Estimated by a model fitted to DFT

SrAu₂O₄(112) [I4₁/a] on top of CdSe(101̄0) [P6₃mc] / estimated r2SCAN+rVV10 / work of separation per unit area 1.08 J/m2